Learned estimates of DFT results for real and hypothetical materials:

Sr2GeO4 (space group Cmcm) by ML-r2SCAN0 → optical permittivity ε_opt 2.94
Sr6Bi2B4O11F8 (space group P-1) by ML-DFT (r2SCAN) → optical permittivity ε_opt 2.90
Li2TiPAu3S7 (space group Pm) by ML-hybrid DFT (HSE06) → optical permittivity ε_opt 6.38
Ga2TeS4 (space group I4/m) by ML-hybrid DFT (HSE06) → optical permittivity ε_opt 7.08
Li2Ga2SiS6 (space group Cc) by ML-hybrid DFT (HSE06) → optical permittivity ε_opt 4.51
Fr4SeCl2 (space group Cmmm) by ML-DFT (r2SCAN) → r2SCAN high-frequency relative permittivity 3.00
SrTiO3 (space group Pnma) by ML-HSE06, on the structure from r2SCANh → ion-clamped dielectric constant from the HSE06 hybrid functional 5.08
Hf2TiPt4Sb4 (space group I-42m) by ML-DFT (r2SCAN) → r2SCAN high-frequency relative permittivity 16.4
Al3GaNi8Ag4O16 (space group P21) by ML-hybrid DFT (HSE06) → optical permittivity ε_opt 4.40
La2MoO6 (space group P2_12_12_1) by ML-DFT (r2SCAN) → optical permittivity ε_opt 4.58
Ba2Sn2AsP3 (space group Fmm2) by ML-DFT (r2SCAN) → optical permittivity ε_opt 10.0
Hg4SSe3 (space group R-3m) by ML-DFT (r2SCAN) → r2SCAN high-frequency relative permittivity 11.3
ScSI (space group C2/m) by ML-r2SCAN and r2SCAN+rVV10 → optical permittivity ε_opt 5.64
CdZnAs4 (space group Cc) by ML-hybrid DFT (HSE06) → optical permittivity ε_opt 10.6
BaSrTiF6 (space group Cc) by ML-hybrid DFT (HSE06) → optical permittivity ε_opt 2.30
AgZnRhF6 (space group P-31c) by ML-DFT (r2SCAN) → optical permittivity ε_opt 2.94